Learned estimates of DFT results (not calculations).

According to ML-r2SCAN with HSE06's shift, amorphous Si38Y31Ta31 oxide (remark: a learned potential made the glass; this method failed a lab check) has an estimated Tauc gap of 5.23 eV.
According to ML-r2SCAN with HSE06's shift, a-Si$_{0.95}$Mg$_{0.05}$O$_{1.394}$N$_{0.371}$ (remark: a learned potential made the glass; this method failed a lab check) has an estimated Tauc gap of 5.80 eV.
According to ML-r2SCAN with HSE06's shift, amorphous 29.4B$_2$O$_3$·41.3GeO$_2$·19.8Al$_2$O$_3$·9.5Nb$_2$O$_5$ (remark: a learned potential made the glass; this method failed a lab check) has an estimated Tauc gap of 4.89 eV.
At the ML-r2SCAN with HSE06's shift level, a-Si$_{0.73}$Al$_{0.27}$O$_{1.243}$N$_{0.414}$ (remark: a learned potential made the glass; this method failed a lab check) shows an estimated Tauc gap of 5.73 eV.
At the ML-r2SCAN with HSE06's shift level, a-Zr$_{0.55}$Si$_{0.22}$Ba$_{0.16}$Hf$_{0.07}$O$_{0.998}$N$_{0.561}$ (remark: a learned potential made the glass; this method failed a lab check) shows an estimated Tauc gap of 3.53 eV.
According to ML-r2SCAN with HSE06's shift, amorphous 71SiO$_2$·14.8Al$_2$O$_3$·9B$_2$O$_3$·5.2Na$_2$O (remark: a learned potential made the glass; this method failed a lab check) has an estimated Tauc gap of 6.95 eV.
According to ML-r2SCAN with HSE06's shift, amorphous 83.5Al$_2$O$_3$·16.5BaO (remark: a learned potential made the glass; this method failed a lab check) has an estimated Tauc gap of 5.65 eV.
According to ML-r2SCAN with HSE06's shift, a-Si$_{0.7}$B$_{0.23}$Ba$_{0.07}$O$_{0.495}$N$_{0.88}$ (remark: a learned potential made the glass; this method failed a lab check) has an estimated Tauc gap of 4.68 eV.
At the ML-r2SCAN with HSE06's shift level, amorphous 80SiO$_2$·8.1P$_2$O$_5$·11.9ZrO$_2$ (remark: a learned potential made the glass; this method failed a lab check) shows an estimated Tauc gap of 6.20 eV.
According to ML-r2SCAN with HSE06's shift, a-Hf$_{0.66}$Zr$_{0.22}$Al$_{0.11}$Si$_{0.01}$O$_{1.415}$N$_{0.354}$ (remark: a learned potential made the glass; this method failed a lab check) has an estimated Tauc gap of 3.88 eV.
According to ML-r2SCAN with HSE06's shift, a-Si$_{0.66}$Nb$_{0.34}$O$_{0.91}$N$_{0.84}$ (remark: a learned potential made the glass; this method failed a lab check) has an estimated Tauc gap of 3.31 eV.
At the ML-r2SCAN with HSE06's shift level, a-Si$_{0.7}$Ba$_{0.25}$Al$_{0.05}$O$_{1.171}$N$_{0.37}$ (remark: a learned potential made the glass; this method failed a lab check) shows an estimated Tauc gap of 5.20 eV.